{"compound": "ordered GaSb₀.₂₅As₀.₇₅", "space_group": "P-43m, cubic", "method": "ML-r2SCAN+rVV10", "remark": "without LO-TO splitting", "highest zone-center phonon frequency [cm⁻¹]": 254}
{"compound": "NaIn4Ag3Te4Se4", "space_group": "Cc", "method": "ML-r2SCAN+rVV10", "remark": "without LO-TO splitting", "highest zone-center phonon frequency [cm⁻¹]": 222}